{"compound": "amorphous SiO2/HfO2 with an oxide layer of 75% Eu and 25% Mo", "method": "ML-r²SCAN", "remark": "a learned potential made the glass; this method failed a lab check; the HfO2 is largely crystalline", "Vth shift [V]": -0.33}
{"compound": "SiO2/HfO2 (amorphous, oxide dipole layer with B/Hg = 75/25)", "method": "ML-r²SCAN", "remark": "a learned potential made the glass; this method failed a lab check; the HfO2 is largely crystalline", "Vth shift [V]": -0.57}
{"compound": "SiO2/HfO2 (amorphous, oxide dipole layer with Ce/Ag = 75/25)", "method": "ML-r²SCAN", "remark": "a learned potential made the glass; this method failed a lab check; the HfO2 is largely crystalline", "Vth shift [V]": -0.57}
{"compound": "amorphous SiO2/HfO2 with an oxide layer of 75% Ca and 25% Th", "method": "ML-r²SCAN", "remark": "a learned potential made the glass; this method failed a lab check; the HfO2 is largely crystalline", "Vth shift [V]": -0.77}
{"compound": "SiO2/HfO2 (amorphous, oxide dipole layer with V/Gd = 75/25)", "method": "ML-r²SCAN", "remark": "a learned potential made the glass; this method failed a lab check; the HfO2 is largely crystalline", "Vth shift [V]": -0.24}
{"compound": "SiO2/HfO2 (amorphous, oxide dipole layer with Be/Ta = 75/25)", "method": "ML-r²SCAN", "remark": "a learned potential made the glass; this method failed a lab check; the HfO2 is largely crystalline", "Vth shift [V]": 0.10}
{"compound": "SiO2/HfO2 (amorphous, oxide dipole layer with Dy/Yb = 50/50)", "method": "ML-r²SCAN", "remark": "a learned potential made the glass; this method failed a lab check; the HfO2 is largely crystalline", "Vth shift [V]": -0.34}
{"compound": "SiO2/HfO2 (amorphous, oxide dipole layer with Cs/Sr = 75/25)", "method": "ML-r²SCAN", "remark": "a learned potential made the glass; this method failed a lab check; the HfO2 is largely crystalline", "Vth shift [V]": -2.06}
{"compound": "SiO2/HfO2 (amorphous, oxide dipole layer with Ca/Tm = 50/50)", "method": "ML-r²SCAN", "remark": "a learned potential made the glass; this method failed a lab check; the HfO2 is largely crystalline", "Vth shift [V]": -0.60}
{"compound": "amorphous SiO2/HfO2 with an oxide layer of 75% W and 25% Ta", "method": "ML-r²SCAN", "remark": "a learned potential made the glass; this method failed a lab check; the HfO2 is largely crystalline", "Vth shift [V]": -0.22}
{"compound": "SiO2/HfO2 (amorphous, oxide dipole layer with Ho/P = 75/25)", "method": "ML-r²SCAN", "remark": "a learned potential made the glass; this method failed a lab check; the HfO2 is largely crystalline", "Vth shift [V]": -0.32}
{"compound": "amorphous SiO2/HfO2 with an oxide layer of 50% Mo and 50% Yb", "method": "ML-r²SCAN", "remark": "a learned potential made the glass; this method failed a lab check; the HfO2 is largely crystalline", "Vth shift [V]": -0.12}
{"compound": "amorphous SiO2/HfO2 with an oxide layer of 50% Ce and 50% Tl", "method": "ML-r²SCAN", "remark": "a learned potential made the glass; this method failed a lab check; the HfO2 is largely crystalline", "Vth shift [V]": -0.68}
{"compound": "SiO2/HfO2 (amorphous, oxide dipole layer with Sr/Zr = 75/25)", "method": "ML-r²SCAN", "remark": "a learned potential made the glass; this method failed a lab check; the HfO2 is largely crystalline", "Vth shift [V]": -0.95}
{"compound": "SiO2/HfO2 (amorphous, oxide dipole layer with Mg/B = 75/25)", "method": "ML-r²SCAN", "remark": "a learned potential made the glass; this method failed a lab check; the HfO2 is largely crystalline", "Vth shift [V]": -0.29}
{"compound": "SiO2/HfO2 (amorphous, oxide dipole layer with La/Tc = 50/50)", "method": "ML-r²SCAN", "remark": "a learned potential made the glass; this method failed a lab check; the HfO2 is largely crystalline", "Vth shift [V]": -0.47}